Surrogate-model predictions for possibly hypothetical materials.

## Ge/Si0.59375Ge0.40625 heterojunction, pseudomorphic on GaAs(001)
ML-HSE06 + spin-orbit coupling results
predicted first layer's gap: 0.7 eV

## In0.6875Al0.3125P/Al0.5625Ga0.4375As heterojunction, pseudomorphic on AlAs0.25Sb0.75(001)
ML-HSE06 + spin-orbit coupling results
predicted first layer's gap: 1.4 eV

## In0.75Al0.25As0.875Sb0.125/GaSb heterojunction, pseudomorphic on InP(001)
ML-HSE06 + spin-orbit coupling results
predicted first layer's gap: 0.7 eV

## In0.5625Al0.1875Ga0.25As/In0.5625Al0.125Ga0.3125As on GaP(110)
ML-HSE06 + spin-orbit coupling results
predicted first layer's gap: 0.6 eV